Approximate values from a learned model for real and hypothetical materials (not calculations):

ScSe on Ge(111) | ML-DFT (r2SCAN) | interface energy: 0.2 J/m²
ScNiSi on diamond(110) | ML-DFT (r2SCAN) | interface energy: 3.9 J/m²
monolayer α-In₂Se₃ (tetrahedral In down) in contact with Zr(0001) | ML-r2SCAN+rVV10 with HSE06 band edges (remark: this method failed a lab check) | electron barrier: 0.6 eV
monoclinic ordered Zr₀.₁₂₅Ti₀.₈₇₅O₂ in #10, temperature: 300 | ML-DFT (r2SCAN) | mean lattice thermal conductivity with one isotope of each element at 300 K by the Boltzmann equation in r2SCAN: 3 W/(m K)
trigonal LaO₆SbZr in #149, (21̄1̄2) slab, from the bulk band edges | ML-hybrid DFT (HSE06) | ionization potential: 8.0 eV
Yb2MgGe2 in P4/mbm, (201) surface | ML-DFT (r2SCAN) | work function: 3.7 eV
bilayer SbS₂ | ML-r2SCAN+rVV10 (remark: this method failed a lab check) | work of separation: 0.32 J/m²
monoclinic Co₃Sb₃Se₂Te in #14, neutral V_Co, Co-rich | ML-DFT (r2SCAN) | formation energy: 1.5 eV
CuAu(101) deposited on BN(0001) (layered boron nitride type) | ML-r2SCAN+rVV10 (remark: this method failed a lab check) | work of separation: 0.4 J/m²
monoclinic Ba₂HfO₆Y in #12 | ML-DFT (r2SCAN) | plasma frequency: 1.5 eV
rhombohedral Cs₂HfO₁₂Te₃ in #166 | ML-r2SCANh | estimated band gap: 3.4 eV
rhombohedral O₁₁P₃RuSi in #167 | ML-DFT (r2SCAN) | formation energy: -2.2 eV per atom